Machine-learning estimates, not calculations

P3̄m1 Ta₂C(011̄1)/P4/mmm NbRu(101) / ML-predicted r²SCAN+rVV10 / work of separation: 4.44 J/m2